Machine-learning estimates, not calculations

[ML-estimated HSE06] monoclinic HfO2 (space group P21/c), Cd on the Hf sublattice adjacent to Ca at a site normally held by Hf: neutral complex dissociation energy = 0.89 eV
[ML-predicted HSE06] wurtzite GaN, S on N's site next to Zr on Ga's site: binding energy (positive if they attract) (between neutral defects) = -0.73 eV
[surrogate HSE06] rhombohedral perovskite LaAlO3, Ga on La's site next to Ti on La's site: binding energy (positive if they attract) (Ga_La(0) + Ti_La(+1) → Ga_La–Ti_La(+1)) = 0.36 eV
[surrogate HSE06] ZrSiO4 (space group I41/amd), vacancy on the Si sublattice and a single In atom replacing Si side by side: fixed-charge binding energy (q = -1) = 0.57 eV
[surrogate HSE06] θ-Al2O3, Sr on Al's site next to Zn on Al's site: binding energy of the neutral pair = 0.71 eV
[estimated HSE06] silicon, Zn at a site normally held by Si paired with the Cd_Si substitutional defect at nearest-neighbour distance: binding energy of the pair in charge state 0 = 1.74 eV
[ML-estimated HSE06] hafnon, HfSiO4, nearest-neighbor pair of a Ga_O substitution and Al on the Si site: binding energy of the +2 complex = 2.01 eV
[ML-estimated HSE06] 4H-SiC (space group P63mc), Sb on the Si site beside Ru on the C site: binding energy (positive if they attract) (Ru_C(-1) + Sb_Si(+1) + e⁻ → Ru_C–Sb_Si(-1)) = 1.19 eV
[ML-estimated HSE06] diamond, Be_C-Sc_C pair: binding energy, neutral complex from neutral partners = 5.57 eV
[ML-estimated HSE06] orthorhombic Si2N2O, Fe on Si's site next to a vacancy of O: binding energy (Fermi level at the conduction band's bottom) = 0.23 eV
[ML-estimated HSE] cassiterite (SnO₂), complex formed by tin-site iron and vanadium at an interstitial site: binding energy for Fe_Sn⁰ + vanadiumᵢ⁺¹ ⇌ (Fe_Sn-vanadiumᵢ)⁺¹ (isolated defects minus complex) = 0.71 eV
[estimated HSE06] monoclinic ZrO2 (space group P21/c), Ba on Zr's site next to Cl on O's site: binding energy of the neutral pair = 4.01 eV
[ML-estimated HSE06] cubic BAs, Si substituting for B beside substitutional F on the As sublattice: binding energy (positive if they attract) (F_As(-1) + Si_B(+1) → F_As–Si_B(0)) = 1.83 eV
[ML-predicted HSE06] Cu2O (space group Pn-3m), W substituting for Cu paired with a Li atom at an interstitial site: binding energy of the neutral pair = 0.69 eV
[estimated HSE06] HfZrO4 (space group Pc), La_Zr-Ti_Zr complex, an ordered alloy: association energy for La_Zr(-1) + Ti_Zr(-1) → La_Zr–Ti_Zr(-2) = -0.03 eV
[ML-predicted HSE06] monoclinic Ga2O3, As_Ga-S_O pair: complex binding energy with E_F at the conduction band's bottom = 0.28 eV